Estimates, from a fitted model

Each compound, then its ML-estimated band gap E_g [eV]
B40H24Te2: 3.34
Li2Cu3(SO3)4: 2.99
Ni0.2Pt0.8S2: 0.68
BiTe0.9AsSe2S0.1: 0.42
Pr2.7La0.3WCl3O6: 3.51
Sm3CoGa0.6Ce0.4S7: 1.39
Na3.33Li5.67S3N: 2.95
EuGa2GeS6: 2.58
AlTa2AsO5: 1.30
KSmSiSe4: 2.60
SrSe0.9Te0.1: 3.69
Ba3Bi2Te0.8Se0.2O9: 2.39
La0.53Ga0.37Al0.09Tm0.01As: 0.63
Fe0.469Ni0.201Se2: 0.77
BaGa2SnTe6: 0.87
Yb2FeSe4: 1.18